Estimated by a model fitted to DFT

| crystal | theory | remark | work of separation [J/m^2] |
|---|---|---|---|
| cubic ZnRh2O4(110) grown on tetragonal NiSi3P4(102) | ML-estimated r²SCAN+rVV10 | - | 2.68 |
| Fm-3m ZrC(100) on Pm-3n W(100) | ML-estimated r²SCAN+rVV10 | - | 3.69 |
| orthorhombic NiSi(111) grown on tetragonal HfH2(101) | ML-estimated r²SCAN+rVV10 | - | 3.07 |
| Pm-3m TbMg(100) on I4/mmm Pt2Si(100) | ML-estimated r²SCAN+rVV10 | - | 3.7 |
| P21/m Zn3Mo2O9(10-2) on P63mc CdS(11-20) | ML-estimated r²SCAN+rVV10 | - | 0.5 |
| P4/mbm Nb3Si2(110) on I4/m CsAgO(110) | ML-estimated r²SCAN+rVV10 | this method failed a lab check: work of separation | 1.62 |
| tetragonal TiAl3(101) grown on monoclinic LuNbO4(010) | ML-estimated r²SCAN+rVV10 | this method failed a lab check: work of separation | 1.43 |
| orthorhombic SrN6(001) grown on cubic InP(100) | ML-estimated r²SCAN+rVV10 | - | 0.42 |
| Fd-3m LaRu2(111) on P42/mnm SnO2(110) | ML-estimated r²SCAN+rVV10 | this method failed a lab check: work of separation | 2.36 |
| orthorhombic BeO2H2(001) grown on orthorhombic P(010) | ML-estimated r²SCAN+rVV10 | - | 0.28 |
| Pm-3m ZrRu(110) on F-43m GaN(110) | ML-estimated r²SCAN+rVV10 | this method failed a lab check: work of separation | 3.86 |
| cubic LiGa(100) grown on cubic CaSe(100) | ML-estimated r²SCAN+rVV10 | this method failed a lab check: work of separation | 0.88 |
| Cd(0001)–Bi2O3(−101) interface | ML-estimated r²SCAN+rVV10 | this method failed a lab check: a work of adhesion's change between two substrates | 0.57 |
| rhombohedral PtCoO2(11-20) grown on orthorhombic WTe2(001) | ML-estimated r²SCAN+rVV10 | - | 0.97 |
| I4/mmm MoSi2(110) on R-3m AgScO2(01-12) | ML-estimated r²SCAN+rVV10 | this method failed a lab check: work of separation | 1.48 |
| cubic ZrRh3(110) grown on cubic MgCu2(110) | ML-estimated r²SCAN+rVV10 | - | 4.15 |
| Pb(111) on Ta-ended Ta2B(001) (CuAl2 structure) | ML-estimated r²SCAN+rVV10 | this method has passed no lab check, and failed one on pairs that react | 2.44 |
| Pnma ZrGe(001) on Pm-3n V3Ge(110) | ML-estimated r²SCAN+rVV10 | - | 3.33 |
| orthorhombic SrRuO3(010) grown on cubic BaNbO3(110) | ML-estimated r²SCAN+rVV10 | - | 2.17 |
| cubic Co2MnSi(211) grown on hexagonal YCu5(10-10) | ML-estimated r²SCAN+rVV10 | - | 3.57 |
| rhombohedral SrSn2As2(0001) grown on rhombohedral Ge4As2Te7(0001) | ML-estimated r²SCAN+rVV10 | this method failed a lab check: work of separation | 0.45 |
| tetragonal IrO2(110) grown on hexagonal VP(10-10) | ML-estimated r²SCAN+rVV10 | - | 3.15 |
| cubic K2Se(111) grown on trigonal PtS2(0001) | ML-estimated r²SCAN+rVV10 | - | 0.3 |
| I41md NbP(001) on P4/nmm TaMoN(001) | ML-estimated r²SCAN+rVV10 | - | 2.74 |
| I41/amd YSi2(001) on P4/mmm BaNb4O6(100) | ML-estimated r²SCAN+rVV10 | - | 2.16 |
| tetragonal Cu2ZnSnS4(100) grown on cubic FeS2(100) | ML-estimated r²SCAN+rVV10 | - | 0.94 |
| cubic HfC(100) grown on orthorhombic VB(111) | ML-estimated r²SCAN+rVV10 | - | 3.72 |
| I-42d AgAlTe2(101) on P3121 BiPO4(10-10) | ML-estimated r²SCAN+rVV10 | - | 0.76 |
| cubic PdCu3(110) grown on orthorhombic LaYO3(001) | ML-estimated r²SCAN+rVV10 | this method failed a lab check: work of separation | 1.42 |
| orthorhombic Ag2SeO4(011) grown on cubic InAs(110) | ML-estimated r²SCAN+rVV10 | - | 0.93 |
| orthorhombic LaRh(010) grown on orthorhombic KO(010) | ML-estimated r²SCAN+rVV10 | this method failed a lab check: work of separation | 0.82 |
| C2/m Ga2O3(100) on P-4m2 AlInAs2(100) [zincblende (110)] | ML-estimated r²SCAN+rVV10 | - | 0.8 |